Approximate values from a learned model:

crystal, method, remark, electron barrier [eV]
Ta2Ni/Si(110), ML-r²SCAN with HSE06 band edges, this method failed a lab check, 0.49
Lu5Si3/BP(001), ML-r²SCAN with HSE06 band edges, this method failed a lab check, 0.78
NiAs2/H-terminated diamond(100), ML-r²SCAN with HSE06 band edges, this method failed a lab check, 4.91
MoRh3/AlGaN2(000-1), ML-r²SCAN with HSE06 band edges, this method failed a lab check, 2.12
RhTe/InGaAs2(110), ML-r²SCAN with HSE06 band edges, this method failed a lab check, 0.03
IrSi/Ge(110), ML-r²SCAN with HSE06 band edges, this method failed a lab check, 0.62
Rh2Sb on Ge(111), ML-r²SCAN with HSE06 band edges, this method failed a lab check, 0.65
"Co2Si on Si(111), with segregated Al", ML-r²SCAN with HSE06 band edges, this method failed a lab check, 0.52
"La2Ni3/Si(100), with interfacial O", ML-r²SCAN with HSE06 band edges, this method failed a lab check, 0.37
LaPd3 on GaN(0001), ML-r²SCAN with HSE06 band edges, this method failed a lab check, 0.97
Ru2B3 on Ge(001), ML-r²SCAN with HSE06 band edges, this method failed a lab check, 0.56
TaTe2/ZnO(0001), ML-r²SCAN with HSE06 band edges, this method failed a lab check, -0.83
"ZrC/Si(100), with interfacial Al", ML-r²SCAN with HSE06 band edges, this method failed a lab check, 0.43
"ZrCu5/Si(100), with interfacial Cl", ML-r²SCAN with HSE06 band edges, this method failed a lab check, 0.32
Nb3Rh/ZnO(000-1), ML-r²SCAN with HSE06 band edges, this method failed a lab check, 0.16
MgIr2/3C-SiC(110), ML-r²SCAN with HSE06 band edges, this method failed a lab check, 0.63
PtAl2 on InAlAs2(001), ML-r²SCAN with HSE06 band edges, this method failed a lab check, 0.61
LaS/c-BN(110), ML-r²SCAN with HSE06 band edges, this method failed a lab check, 1.72
TaAl3 on c-BN(001), ML-r²SCAN with HSE06 band edges, this method failed a lab check, 2.99
NbZn3 on Ge(001), ML-r²SCAN with HSE06 band edges, this method failed a lab check, 0.53
Er3Si5 on GaN(000-1), ML-r²SCAN with HSE06 band edges, this method failed a lab check; 4f levels left out, -0.04
MoSi2/ZnO(10-10), ML-r²SCAN with HSE06 band edges, this method failed a lab check, -0.12
V2AlC/ZnTe(001), ML-r²SCAN with HSE06 band edges, this method failed a lab check, 1.23
PdSb2/AlGaN2(000-1), ML-r²SCAN with HSE06 band edges, this method failed a lab check, 2.58
VP/InP(100), ML-r²SCAN with HSE06 band edges, this method failed a lab check, 0.41
Ti5Sn3/BAs(001), ML-r²SCAN with HSE06 band edges, this method failed a lab check, 1.11
ErH2/BeTe(001), ML-r²SCAN with HSE06 band edges, this method failed a lab check; 4f levels left out, 1.07
TiSi/AlN(0001), ML-r²SCAN with HSE06 band edges, this method failed a lab check, 2.52
ReSi/4H-SiC(0001), ML-r²SCAN with HSE06 band edges, this method failed a lab check, 1.31
ZrFe2/Si(100), ML-r²SCAN with HSE06 band edges, this method failed a lab check, 0.35
AgZn/AlGaN2(0001), ML-r²SCAN with HSE06 band edges, this method failed a lab check, 1.62
Ru2P on GaN(000-1), ML-r²SCAN with HSE06 band edges, this method failed a lab check, 1.10